Estimated by a model fitted to DFT

At the ML-estimated hybrid DFT (HSE06) level, Sr on Ga's site next to Y on In's site in InGaZnO4 (P2/m) (an ordered alloy) shows a binding energy (positive means attraction) for Sr(Ga)^1+ + Y(In)^0 ⇌ (Sr(Ga)–Y(In))^1+ of 0.13 eV.
According to ML-predicted hybrid DFT (HSE06), a Cl-for-C substitution neighboring a N-for-C substitution in 3C-carborundum has a binding energy (positive means attraction) for p-type limit, E_F = E_v of -1.35 eV.
According to estimated hybrid DFT (HSE06), an Al-for-Zr substitution neighboring a Si-for-Zr substitution in monoclinic zirconium(IV) oxide has a binding energy (positive means attraction) for Al(Zr)^0 + Si(Zr)^1+ ⇌ (Al(Zr)–Si(Zr))^1+ of 0.81 eV.
At the estimated hybrid DFT (HSE06) level, an As-for-O substitution neighboring a Fe-for-In substitution in bixbyite diindium trioxide shows a binding energy (positive means attraction) for neutral pair from neutral constituents of 1.08 eV.
According to surrogate hybrid DFT (HSE06), a F-for-N substitution neighboring a Ni interstitial defect in sinoite (disilicon dinitride oxide) has a binding energy (positive means attraction) for F(N)^0 + Ni(i)^0 ⇌ (F(N)–Ni(i))^0 of 1.04 eV.
At the ML-predicted hybrid DFT (HSE06) level, an Ag-for-Hf substitution neighboring an As-for-Hf substitution in baddeleyite-type hafnium(IV) oxide shows a binding energy (positive means attraction) for Ag(Hf)^1- + As(Hf)^1+ ⇌ (Ag(Hf)–As(Hf))^0 of 0.83 eV.
At the surrogate hybrid DFT (HSE06) level, a B-for-Mo substitution neighboring a Ti-for-Mo substitution in molybdenite (moly disulfide) (P63/mmc, no. 194) shows a binding energy (positive means attraction) for B(Mo)^1- + Ti(Mo)^0 ⇌ (B(Mo)–Ti(Mo))^1- of 0.56 eV.
According to ML-estimated hybrid DFT (HSE06), a N-for-O substitution neighboring a Te-for-O substitution in α-aluminum(III) oxide (R-3c, no. 167) has a binding energy (positive means attraction) for N(O)^1- + Te(O)^0 ⇌ (N(O)–Te(O))^1- of 0.15 eV.
According to ML-hybrid DFT (HSE06), a C-for-Ga substitution neighboring a W-for-Ga substitution in beta-gallium sesquioxide has a binding energy (positive means attraction) for C(Ga)^1+ + W(Ga)^0 + 2 e⁻ ⇌ (C(Ga)–W(Ga))^1- of 0.46 eV.
According to ML-predicted hybrid DFT (HSE06), a Cl-for-O substitution neighboring a Mg-for-La substitution in hexagonal lanthanum sesquioxide (P-3m1, no. 164) has a binding energy (positive means attraction) for Cl(O)^1- + Mg(La)^1- ⇌ (Cl(O)–Mg(La))^2- of 0.77 eV.
According to estimated hybrid DFT (HSE06), a Ti-for-Si substitution neighboring a Zr-for-Hf substitution in hafnium(IV) silicate (I41/amd, no. 141) has a binding energy (positive means attraction) for n-type limit, E_F = E_c of -0.19 eV.
According to ML-hybrid DFT (HSE06), Lu on a lattice site neighboring a H interstitial defect in cubic diamond (carbon) has a binding energy (positive means attraction) for p-type limit, E_F = E_v of 1.7 eV.
According to estimated hybrid DFT (HSE06), Zn on a lattice site neighboring a Cl interstitial defect in diamond cubic elemental silicon (Fd-3m, no. 227) has a binding energy (positive means attraction) for Zn(Si)^2- + Cl(i)^1+ ⇌ (Zn(Si)–Cl(i))^1- of 1.51 eV.
At the surrogate hybrid DFT (HSE06) level, a Fe interstitial defect neighboring a H interstitial defect in diamond-cubic germanium shows a binding energy (positive means attraction) for Fe(i)^1+ + H(i)^1- ⇌ (Fe(i)–H(i))^0 of 1.2 eV.
According to surrogate hybrid DFT (HSE06), a Mo-for-Ti substitution neighboring a Mn interstitial defect in anatase titanium(IV) oxide has a binding energy (positive means attraction) for Mo(Ti)^2+ + Mn(i)^5+ ⇌ (Mo(Ti)–Mn(i))^7+ of -0.96 eV.
According to surrogate hybrid DFT (HSE06), a Li-for-Si substitution neighboring a Si antisite on the N site in beta-trisilicon tetranitride has a binding energy (positive means attraction) for Li(Si)^1- + Si(N)^1+ ⇌ (Li(Si)–Si(N))^0 of 5.52 eV.
According to ML-estimated hybrid DFT (HSE06), a Mn interstitial defect neighboring a vanadium interstitial defect in zinc blende Si0.5Ge0.5 (F-43m, no. 216) (ordered alloy phase) has a binding energy (positive means attraction) for Mn(i)^0 + vanadium(i)^0 ⇌ (Mn(i)–vanadium(i))^0 of 1 eV.
According to estimated hybrid DFT (HSE06), a Ba-for-Ga substitution neighboring an O interstitial defect in alpha-gallium mononitride has a binding energy (positive means attraction) for Ba(Ga)^1+ + O(i)^0 ⇌ (Ba(Ga)–O(i))^1+ of 1.14 eV.
According to estimated hybrid DFT (HSE06), a F-for-O substitution neighboring a Cu interstitial defect in α-quartz silicon(IV) oxide has a binding energy (positive means attraction) for F(O)^1+ + Cu(i)^1+ ⇌ (F(O)–Cu(i))^2+ of -1.06 eV.
At the estimated hybrid DFT (HSE06) level, a Cl-for-As substitution neighboring an Y-for-In substitution in CuAu-I ordered In0.5Ga0.5As (ordered alloy phase) shows a binding energy (positive means attraction) for Cl(As)^0 + Y(In)^0 ⇌ (Cl(As)–Y(In))^0 of 0.45 eV.
At the ML-hybrid DFT (HSE06) level, a K interstitial defect neighboring a N interstitial defect in ordered Hf0.5Zr0.5O2 (Pc, no. 7) (ordered alloy phase) shows a binding energy (positive means attraction) for K(i)^1+ + N(i)^1+ ⇌ (K(i)–N(i))^2+ of 0.11 eV.
At the ML-hybrid DFT (HSE06) level, a Cl-for-F substitution neighboring a F vacancy in calcium difluoride (Fm-3m, no. 225) shows a binding energy (positive means attraction) for Cl(F)^2+ + V(F)^1+ ⇌ (Cl(F)–V(F))^3+ of -0.32 eV.
At the ML-estimated hybrid DFT (HSE06) level, a Si-for-B substitution neighboring a Sr-for-B substitution in c-boron nitride shows a binding energy (positive means attraction) for Si(B)^1+ + Sr(B)^0 ⇌ (Si(B)–Sr(B))^1+ of 0.33 eV.
According to ML-predicted hybrid DFT (HSE06), Fe on Al's site next to Y on Al's site in wurtzite AlN (P63mc) has a binding energy (positive means attraction) for neutral pair from neutral constituents of 0.09 eV.